Task: estimate the ML-r2SCAN+rVV10 result for amorphous Ti55Zr45 oxynitride with 40% N (remark: a learned potential made the glass).
Answer: density (d) 4.9 g cm⁻³

Task: estimate the ML-r2SCAN result for non-crystalline Fe68La12B11Co9 (remark: a learned potential made the glass).
Answer: density (d) 7.1 g cm⁻³

Q: What does ML-r2SCAN+rVV10 give for Se46Te32Ge22 glass (remark: a learned potential made the glass)?
A: The density (d) is 4.7 g cm⁻³.

Q: What does ML-r2SCAN+rVV10 give for Te81As19 glass (remark: a learned potential made the glass)?
A: The density (d) is 5.6 g cm⁻³.

Q: What does ML-r2SCAN+rVV10 give for ZnO-SnO2-Ga2O3 glass (molar ratio 50.5:39.6:9.9) (remark: a learned potential made the glass)?
A: The density (d) is 6.0 g cm⁻³.

Task: estimate the ML-r2SCAN result for non-crystalline Ni74P14Zr12 (remark: a learned potential made the glass).
Answer: density (d) 8.2 g cm⁻³

Task: estimate the ML-r2SCAN+rVV10 result for Mg51Sb28Te21 glass (remark: a learned potential made the glass).
Answer: density (d) 4.3 g cm⁻³

Q: What does ML-r2SCAN+rVV10 give for In2O3-SnO2-HfO2 glass (molar ratio 44.9:36.2:18.8) (remark: a learned potential made the glass)?
A: The density (d) is 7.2 g cm⁻³.

Task: estimate the ML-r2SCAN+rVV10 result for Bi2O3-ZrO2-BaO glass (molar ratio 30.7:58.8:10.5) (remark: a learned potential made the glass).
Answer: density (d) 6.9 g cm⁻³

Task: estimate the ML-r2SCAN result for Mn56B44 glass (remark: a learned potential made the glass).
Answer: density (d) 6.1 g cm⁻³

Task: estimate the ML-r2SCAN+rVV10 result for B2O3-Al2O3-P2O5 glass (molar ratio 47:31:22) (remark: a learned potential made the glass).
Answer: density (d) 2.2 g cm⁻³

Q: What does ML-r2SCAN+rVV10 give for HfO2-MgO glass (molar ratio 92:8) (remark: a learned potential made the glass)?
A: The density (d) is 9.2 g cm⁻³.